A fitted model's guesses for real and hypothetical materials (not first-principles results):

Task: estimate the ML-r2SCAN result for Cd5TeSe4 (space group P3m1, no. 156) (at 300 kelvin).
Answer: isotopically pure lattice thermal conductivity 3 W/(m K)

Task: estimate the ML-r2SCAN+rVV10 result for CdSiAsP (space group R3m, no. 160) (at 300 kelvin).
Answer: isotopically pure lattice thermal conductivity 12 W/(m K)

Task: estimate the ML-r2SCAN result for Zr2TlZn6Te12Au3 (space group I-4) (temperature: 300).
Answer: mean lattice thermal conductivity with one isotope of each element at 300 K by the Boltzmann equation in r2SCAN 0.4 W/(m K)

Q: What does ML-r2SCAN give for strontium magnesium iridium fluoride (SrMg3IrF11) (space group C2/c, no. 15) (at 300 kelvin)?
A: The isotopically pure lattice thermal conductivity is 2.2 W/(m K).

Q: What does ML-r2SCAN+rVV10 give for BaSiP2 (space group I-42d, no. 122)?
A: The mean lattice thermal conductivity with one isotope of each element at 300 K by the Boltzmann equation in r2SCAN is 2.9 W/(m K).

Q: What does ML-r2SCAN give for Ga2GeSe4 (space group P-3m1, no. 164) (temperature: 300)?
A: The mean lattice thermal conductivity with one isotope of each element at 300 K by the Boltzmann equation in r2SCAN is 3.1 W/(m K).

Task: estimate the ML-r2SCAN result for GeTb2Se4 (space group I-42m, no. 121) (at 300 kelvin).
Answer: isotopically pure lattice thermal conductivity 0.8 W/(m K)

Task: estimate the ML-r2SCAN+rVV10 result for InBi2S4F (space group C2/m, no. 12) (at 300 kelvin).
Answer: isotopically pure lattice thermal conductivity 1.4 W/(m K)

Q: What does ML-r2SCAN give for strontium yttrium fluoride (SrY2F8) (space group C2/m, no. 12)?
A: The mean lattice thermal conductivity with one isotope of each element at 300 K by the Boltzmann equation in r2SCAN is 2.8 W/(m K).

Task: estimate the ML-r2SCAN result for CsMg3ZnP3 (space group Pmm2).
Answer: mean lattice thermal conductivity with one isotope of each element at 300 K by the Boltzmann equation in r2SCAN 2.3 W/(m K)

Task: estimate the ML-r2SCAN result for CsAlP2Se4S3 (space group C2).
Answer: mean lattice thermal conductivity with one isotope of each element at 300 K by the Boltzmann equation in r2SCAN 0.5 W/(m K)

Q: What does ML-r2SCAN give for potassium terbium zinc telluride (KTbZnTe3) (space group Cm, no. 8)?
A: The mean lattice thermal conductivity with one isotope of each element at 300 K by the Boltzmann equation in r2SCAN is 1.0 W/(m K).

Q: What does ML-r2SCAN+rVV10 give for barium lead sulfide (Ba2Pb3S5) (space group P63/m, no. 176) (at 300 kelvin)?
A: The isotopically pure lattice thermal conductivity is 0.8 W/(m K).

Task: estimate the ML-r2SCAN result for Mn2GeO4 (space group I-4) (temperature: 300).
Answer: mean lattice thermal conductivity with one isotope of each element at 300 K by the Boltzmann equation in r2SCAN 7 W/(m K)

Task: estimate the ML-r2SCAN result for Cu2BaGeS4 (space group I-42m, no. 121).
Answer: mean lattice thermal conductivity with one isotope of each element at 300 K by the Boltzmann equation in r2SCAN 1.7 W/(m K)

Task: estimate the ML-r2SCAN result for barium lanthanum aluminum oxide (Ba2LaAlO5) (space group P21, no. 4) (at 300 kelvin).
Answer: isotopically pure lattice thermal conductivity 1.0 W/(m K)

Q: What does ML-r2SCAN give for calcium metaborate (space group C2/c, no. 15)?
A: The mean lattice thermal conductivity with one isotope of each element at 300 K by the Boltzmann equation in r2SCAN is 7 W/(m K).

Q: What does ML-r2SCAN give for MoBiO4Cl (space group C2/m, no. 12) (at 300 kelvin)?
A: The isotopically pure lattice thermal conductivity is 0.9 W/(m K).

Q: What does ML-r2SCAN+rVV10 give for Sr3P2 (space group P-3m1) (at 300 K)?
A: The isotopically pure lattice thermal conductivity is 2.1 W/(m K).

Q: What does ML-r2SCAN+rVV10 give for BaSn2As2 (space group P21/c) (at 300 K)?
A: The isotopically pure lattice thermal conductivity is 1.5 W/(m K).

Q: What does ML-r2SCAN give for hafnium magnesium silver fluoride (HfMgAgF9) (space group Imma, no. 74) (at 300 kelvin)?
A: The isotopically pure lattice thermal conductivity is 1.8 W/(m K).

Q: What does ML-r2SCAN+U give for CaSi2TeO6 (space group R3) (at 300 K)?
A: The isotopically pure lattice thermal conductivity is 6 W/(m K).

Task: estimate the ML-r2SCAN+U result for URb2Si3O9 (space group P63/m, no. 176) (at 300 kelvin).
Answer: isotopically pure lattice thermal conductivity 1.4 W/(m K)

Q: What does ML-r2SCAN+rVV10 give for Sb2S3 (space group P21/c)?
A: The mean lattice thermal conductivity with one isotope of each element at 300 K by the Boltzmann equation in r2SCAN is 1.9 W/(m K).

Task: estimate the ML-r2SCAN result for Nb2Ba4TeO12 (space group R3m, no. 160) (at 300 kelvin).
Answer: isotopically pure lattice thermal conductivity 2.5 W/(m K)

Task: estimate the ML-r2SCAN+rVV10 result for rubidium palladium oxide (Rb2Pd2O3) (space group Pnma, no. 62).
Answer: mean lattice thermal conductivity with one isotope of each element at 300 K by the Boltzmann equation in r2SCAN 3 W/(m K)

Q: What does ML-r2SCAN give for barium radium strontium oxide (Ba2Ra2SrO5) (space group I4/m, no. 87)?
A: The mean lattice thermal conductivity with one isotope of each element at 300 K by the Boltzmann equation in r2SCAN is 1.6 W/(m K).

Q: What does ML-r2SCAN give for thallium phosphide (Tl3P11) (space group Cm, no. 8) (at 300 kelvin)?
A: The isotopically pure lattice thermal conductivity is 0.6 W/(m K).

Q: What does ML-r2SCAN+U give for BiNiO(AsO4) (space group P21/c) (at 300 K)?
A: The isotopically pure lattice thermal conductivity is 4 W/(m K).

Task: estimate the ML-r2SCAN+U result for GaGeO2N (space group C2/m, no. 12) (at 300 kelvin).
Answer: isotopically pure lattice thermal conductivity 26 W/(m K)

Task: estimate the ML-r2SCAN+rVV10 result for potassium dichloroiodate (space group Pnma, no. 62) (at 300 kelvin).
Answer: isotopically pure lattice thermal conductivity 0.6 W/(m K)

Task: estimate the ML-r2SCAN result for Sb4CoO9 (space group P2/c, no. 13).
Answer: mean lattice thermal conductivity with one isotope of each element at 300 K by the Boltzmann equation in r2SCAN 4 W/(m K)